Surrogate-model predictions

Within ML-estimated r2SCAN+rVV10, ZrS (001) with a Mo3Ge (100) overlayer is found to have a separation work of 2.03 J/m².
Within ML-estimated r2SCAN+rVV10, P213 CoSi(100) on P42/mnm MoO2(001) is found to have a separation work of 1.87 J/m².
Within ML-estimated r2SCAN+rVV10, Ce (111) bonded to C-terminated W2C (110) (remark: this method has passed no lab check, and failed one on pairs that react) is found to have an ideal work of separation (W_sep) of 4.11 J/m².
Hf5Ge3 (10-10) with a BaMoO3 (110) overlayer was studied in ML-estimated r2SCAN+rVV10, where its separation work equals 2.9 J/m².